Estimated by a model fitted to DFT

ML-predicted r2SCAN+rVV10 predicts that Al2TiO5 (010) with an A15 W (110) overlayer (remark: this method failed a lab check: work of separation) has a work per unit area to separate the interface into two free surfaces of 1.9 J/m^2.
ML-predicted r2SCAN+rVV10 gives Zn2PN3 (100) with a Cu3TaS4 (110) overlayer a work per unit area to separate the interface into two free surfaces of 0.9 J/m^2.
ML-predicted r2SCAN+rVV10 gives ZnTe (110) with a Pd3B (001) overlayer (remark: this method failed a lab check: work of separation) a work per unit area to separate the interface into two free surfaces of 1.3 J/m^2.
ML-predicted r2SCAN+rVV10 gives LuRh2 (111) with a CoPt (001) overlayer a work per unit area to separate the interface into two free surfaces of 4.1 J/m^2.